Rough figures, taken from calculations and perturbed at random

Task: estimate the approximate HSE06 result for a nearest-neighbor pair of the O vacancy and substitutional C on the O sublattice in alpha-quartz SiO2 (space group P3221) (remark: C_O–v_O(+2) has rearranged away from the named sites; the host may rearrange around C_O–v_O(+2); a lower state of C_O–v_O(+2) may be missing; C_O–v_O(+2) may not be converged).
Answer: charge-conserving binding energy for C_O(0) + v_O(+2) → C_O–v_O(+2) 0.9 eV

Task: estimate the approximate HSE06 result for substitutional Hf on the Al site and the V_N defect side by side in wurtzite AlN (space group P63mc).
Answer: energy released by the reaction Hf_Al(0) + v_N(-2) → Hf_Al–v_N(-2) 3.55 eV

Task: estimate the approximate HSE06 result for a complex of Y at a Sn site and a Sn vacancy in litharge-type SnO.
Answer: binding energy (Fermi level at mid-gap) 0.72 eV

Q: What does approximate r2SCAN give for Zr atom at an interstitial site carrying total charge 0 in BAs (zinc-blende)?
A: The migration barrier (in all three dimensions) is 2.5 eV.

Q: What does approximate HSE06 give for Ge replacing an In atom paired with Zr in place of one In atom in bixbyite In2O3 (space group Ia-3)?
A: The binding energy for E_F pinned at mid-gap is -0.32 eV.

Task: estimate the approximate r2SCAN result for interstitial As diffusion in GaN (space group P63mc) (wurtzite, charge +3).
Answer: migration enthalpy (within the (0 0 1) plane) 1.43 eV

Q: What does approximate HSE06 give for Cl on O's site next to Sc on Zr's site in monoclinic ZrO2?
A: The 0/-1 ionization level above the VBM is 5.24 eV.

Task: estimate the approximate HSE06 result for N at a site normally held by Se with the O-on-Se substitution as its nearest neighbour in 2H-WSe2 (space group P63/mmc).
Answer: charge-conserving binding energy for N_Se(0) + O_Se(0) → N_Se–O_Se(0) -0.21 eV

Q: What does approximate HSE06 give for the Li_Mg-Sc_Mg pair in rock-salt MgO?
A: The binding energy (positive if they attract) (Li_Mg(-1) + Sc_Mg(+1) → Li_Mg–Sc_Mg(0)) is 0.9 eV.

Task: estimate the approximate HSE06 result for the V_O defect directly beside substitutional Al on the Ge site in quartz-type GeO2 (remark: a lower state of Al_Ge–v_O(+2) may be missing).
Answer: energy lowering upon pairing, Al_Ge(0) + v_O(+2) → Al_Ge–v_O(+2) 0.53 eV

Task: estimate the approximate HSE06 result for Ga occupying one Hf site adjacent to the Y-on-Hf substitution in Hf0.5Zr0.5O2 in hafnia's polar orthorhombic form, with Hf and Zr in alternate (001) planes.
Answer: Fermi-level-dependent binding energy at mid-gap -0.17 eV

Q: What does approximate HSE06 give for Ca on Hf's site next to Si on Hf's site in monoclinic HfO2 (remark: the host may rearrange around Ca_Hf–Si_Hf(0))?
A: The ε(0/-2) referenced to the valence band edge is 1.83 eV.

Q: What does approximate HSE06 give for Ag on Zn's site next to a vacancy of Zn in wurtzite ZnO?
A: The binding energy (positive if they attract) (between neutral defects) is 0.48 eV.

Q: What does approximate HSE06 give for Sb at a site normally held by Ge in the first coordination shell of the V_Ge defect in diamond-cubic Ge (space group Fd-3m)?
A: The binding energy when E_F lies at the valence band's top is 0.82 eV.

Task: estimate the approximate HSE06 result for the C_N-O_N complex in sinoite (Si2N2O) (remark: C_N–O_N(0) has rearranged away from the named sites).
Answer: neutral binding energy 2.6 eV

Q: What does approximate HSE06 give for the nearest-neighbour configuration of an extra H atom between lattice sites and Cd occupying one Ga site in zinc-blende GaP (space group F-43m)?
A: The charge-neutral pair binding energy is 2.88 eV.

Q: What does approximate HSE06 give for Zr on Y's site next to interstitial O in cubic Y2O3?
A: The thermodynamic +2/+1 level above the valence band is 0.35 eV.

Task: estimate the approximate r2SCAN result for interstitial arsenic diffusion in CdTe (space group F-43m) (zinc-blende, charge -1).
Answer: diffusion barrier (in all three dimensions) 0.44 eV

Task: estimate the approximate HSE06 result for F on O's site next to P on Si's site in zircon, ZrSiO4 (remark: some electrons of F_O–P_Si(-4) may be the host's own; the host may rearrange around F_O(-1); some electrons of P_Si(-3) may be the host's own).
Answer: binding energy of the pair in charge state -4 1.48 eV

Q: What does approximate HSE06 give for a vacant oxygen site next to a vacancy on the titanium site in anatase TiO2 (remark: the host may rearrange around v_O–v_Ti(0); the host may rearrange around v_Ti(0))?
A: The neutral binding energy is 4.78 eV.

Task: estimate the approximate r2SCAN result for the +2 state of interstitial Ti in Y3Al5O12 (space group Ia-3d) (garnet, unpaired electrons: 2).
Answer: hopping barrier for long-range diffusion (in all three dimensions) 1.29 eV

Q: What does approximate HSE06 give for La substituting for Al as a nearest neighbour of an empty O lattice site in α-Al2O3?
A: The binding energy (positive if they attract) (between neutral defects) is 1.29 eV.

Task: estimate the approximate HSE06 result for the nearest-neighbour pair of a single N atom replacing O and one F atom in place of a host O atom in InGaZnO4 (space group P2/m) (an ordered alloy) (remark: F_O–N_O(+4) may not be converged).
Answer: E(+4/+3) − E_VBM 0.82 eV

Task: estimate the approximate HSE06 result for interstitial N next to interstitial O in diamond cubic Si.
Answer: neutral binding energy 1.4 eV